Output of a DFT surrogate for materials that may not exist (not first-principles results).

Cr2AlC(0001)/Mg3P2(110) junction; ML-r2SCAN+rVV10 (remark: this method failed a lab check); work of separation per unit area: 2.56 J/m^2
F-43m ZnS(110) on Cm InGa3N4(010) [wurtzite (11-20)]; ML-r2SCAN+rVV10 (remark: this method failed a lab check); work of separation per unit area: 0.89 J/m^2